Machine-learning estimates, not calculations

[surrogate r²SCAN] cubic CoSi2 [Fm-3m], diffusion of the Sb_Co-Va_Co complex, fluorite-type: migration barrier = 2.82 eV
[ML-HSE] SiC [P63mc], N migration by the vacancy mechanism, 4H, on C's site, paired with a vacancy of C, charge -3: migration barrier = 4.06 eV
[surrogate r²SCAN] InGaAs2 [P-4m2], Pt migration by the interstitial mechanism, ordered zinc-blende, charge 0: migration barrier = 0.52 eV
[ML-predicted HSE] cubic GaSb [F-43m], diffusion of the W_Ga-Va_Ga complex, zinc-blende, neutral: migration barrier = 1.99 eV
[ML-r²SCAN] rhombohedral Al2O3 [R-3c], silver diffusing interstitially, corundum, neutral: migration barrier = 1.45 eV
[ML-HSE] tetragonal HfSiO4 [I41/amd], diffusion of the Te_O-Va_O complex, zircon-type, neutral: migration barrier = 4.55 eV
[ML-estimated r²SCAN] ZnSe [F-43m], Sc migration by the interstitial mechanism, zinc-blende, charge +3: migration barrier = 1.28 eV
[ML-HSE] cubic Cu2O [Pn-3m], tantalum diffusing interstitially, cuprite, neutral: migration barrier = 1.07 eV
[ML-predicted HSE] trigonal La2O3 [P-3m1], diffusion of the Ni_La-Va_La complex, hexagonal, -2 charge state: migration barrier = 1.91 eV
[ML-r²SCAN] hexagonal BeO [P63mc], germanium diffusing interstitially, wurtzite, +2 charge state: migration barrier = 1.64 eV
[ML-predicted r²SCAN] cubic Si [Fd-3m], chlorine diffusing interstitially, diamond-cubic, -1 charge state: migration barrier = 1.13 eV
[ML-estimated r²SCAN] WSe2 [P63/mmc], Ge migration by the interstitial mechanism, bulk 2H, charge +2: migration barrier = 1.24 eV